compound & method & remark & electron injection barrier [eV] \\
\hline
ZrOs on GaP(001) & ML-r2SCAN with HSE06 band edges & this method failed a lab check & 0.9 \\